Surrogate-model predictions

At the estimated r2SCAN+rVV10 level, a film of cubic In2O3(110) on cubic BeSe(110) shows an ideal work of separation (W_sep) of 2.24 J m-2. At the estimated r2SCAN+rVV10 level, Fm-3m Au(111) on Fm-3m Al(100) shows an ideal work of separation (W_sep) of 2.48 J m-2.